Estimates, from a fitted model

Columns: ML-estimated thermal conductivity k [W/(m K)]; ML-estimated highest optical phonon frequency [cm⁻¹]; ML-estimated Young modulus [GPa]
BiCuCl2O: 0.79 551 54
NNa4Na2AsO4: 1.7 939 58
sodium lanthanum arsenide (Na3LaAs2): 1.8 209 63
potassium lithium telluride (KLi5Te3): 2.5 338 37.9
LiGa2Ag0.97Cu0.03Se4: 1.3 343 51
BaNiCO3Br2: 1.9 1415 46.8
Ti(WO4)2: 3.7 1040 90
SrLaAlBi6O13: 0.9 764 87